| formula | theory | remark | effective work function [eV] |
|---|---|---|---|
| WZn on amorphous HfSiO4 | ML-r2SCAN | a learned potential made the glass; this method failed a lab check | 4.1 |
| Mn3Ir on amorphous Al2O3 with 7 O/nm² between them | ML-r2SCAN | a learned potential made the glass; this method failed a lab check | 5.5 |
| crystalline Zn₃Pt on top of a-ZrO₂ | ML-r2SCAN | a learned potential made the glass; this method failed a lab check | 4.1 |
| AuCu on top of a-HfSiO₄ | ML-r2SCAN | a learned potential made the glass; this method failed a lab check | 4.7 |
| crystalline NbPt on top of a-HfO₂, interfacial oxygen 2 nm⁻² | ML-r2SCAN | a learned potential made the glass; this method failed a lab check | 4.3 |
| Sn₃Sb on top of a-Al₂O₃ | ML-r2SCAN | a learned potential made the glass; this method failed a lab check | 4.3 |
| crystalline Hf₃ZrC₄ on top of a-HfSiO₄, interfacial oxygen 2 nm⁻² | ML-r2SCAN | a learned potential made the glass; this method failed a lab check | 4.3 |
| Pt₃Os on top of a-HfO₂, interfacial oxygen 4.5 nm⁻² | ML-r2SCAN | a learned potential made the glass; this method failed a lab check | 5.7 |
| Ni₃Sr on top of a-ZrO₂ | ML-r2SCAN | a learned potential made the glass; this method failed a lab check | 3.6 |
| CrIr on amorphous Al2O3 with 4.5 O/nm² between them | ML-r2SCAN | a learned potential made the glass; this method failed a lab check | 5.2 |
| BaZn on top of a-HfO₂ | ML-r2SCAN | a learned potential made the glass; this method failed a lab check | 3.3 |
| crystalline V₃MoC₄ on top of a-HfO₂, interfacial oxygen 7 nm⁻² | ML-r2SCAN | a learned potential made the glass; this method failed a lab check | 4.5 |
| crystalline TiMn on amorphous ZrO2 | ML-r2SCAN | a learned potential made the glass; this method failed a lab check | 3.7 |
| AgSr on top of a-Al₂O₃ | ML-r2SCAN | a learned potential made the glass; this method failed a lab check | 3.3 |
| crystalline HfSiC2 on amorphous Al2O3 | ML-r2SCAN | a learned potential made the glass; this method failed a lab check | 4.2 |
| FeOs on top of a-ZrO₂ | ML-r2SCAN | a learned potential made the glass; this method failed a lab check | 4.5 |
| Mo₃Ag on top of a-Al₂O₃, interfacial oxygen 4.5 nm⁻² | ML-r2SCAN | a learned potential made the glass; this method failed a lab check | 4.7 |
| CdCo on top of a-HfO₂, interfacial oxygen 4.5 nm⁻² | ML-r2SCAN | a learned potential made the glass; this method failed a lab check | 4.6 |
| largely disordered Zr3Ni on amorphous ZrO2 | ML-r2SCAN | a learned potential made the glass; this method failed a lab check | 3.6 |
| ReMo on amorphous HfO2 with 2 O/nm² between them | ML-r2SCAN | a learned potential made the glass; this method failed a lab check | 4.2 |
| Zn₃La on top of a-SiO₂ | ML-r2SCAN | a learned potential made the glass; this method failed a lab check | 3.3 |
| largely disordered CdPt on top of a-Al₂O₃ | ML-r2SCAN | a learned potential made the glass; this method failed a lab check | 4.6 |
| Zr₃Cu on top of a-ZrO₂ | ML-r2SCAN | a learned potential made the glass; this method failed a lab check | 3.7 |
| GaOs on top of a-SiO₂ | ML-r2SCAN | a learned potential made the glass; this method failed a lab check | 4.2 |
| crystalline HfTaN₂ on top of a-HfSiO₄ | ML-r2SCAN | a learned potential made the glass; this method failed a lab check | 4.7 |
| AgTi on top of a-SiO₂ | ML-r2SCAN | a learned potential made the glass; this method failed a lab check | 3.9 |
| VMo on top of a-Al₂O₃ | ML-r2SCAN | a learned potential made the glass; this method failed a lab check | 3.9 |
| Sc3Sr on amorphous HfO2 | ML-r2SCAN | a learned potential made the glass; this method failed a lab check | 3.2 |
| crystalline Ir₃Y on top of a-ZrO₂ | ML-r2SCAN | a learned potential made the glass; this method failed a lab check | 4.2 |
| crystalline ReTi on top of a-ZrO₂ | ML-r2SCAN | a learned potential made the glass; this method failed a lab check | 3.8 |
| crystalline Ni₃Sc on top of a-HfO₂ | ML-r2SCAN | a learned potential made the glass; this method failed a lab check | 4.0 |
| Rh3Ir on amorphous ZrO2 with 7 O/nm² between them | ML-r2SCAN | a learned potential made the glass; this method failed a lab check | 5.8 |